P4mm PbTiO3 (210)/P42/ncm SrBr (001) interface by ML-r2SCAN+rVV10 with HSE06 band edges → ΔE_c (film relative to the substrate) -1.2 eV
NaAc(SO4)2 (I41/a), neutral missing S atom (v_S), S-rich by ML-r²SCAN → change in total magnetic moment 0.0 Bohr magnetons
CdSiAsP (Cc), Dy dopant on a Cd site (Dy_Cd), growth conditions giving the lowest defect formation energy by ML-r2SCAN with HSE06 band edges (remark: further charges may be stable) → formation energy (charge 0, Fermi level at VBM) 2.7 eV
La2MgCo4Ge3 (P-4m2) by ML-r²SCAN → net spin moment 0.00 μB/atom